monoclinic Ag₃SnH₅ (P2₁) by ML-r²SCAN+rVV10 → estimated VBM–CBM gap 0.64 eV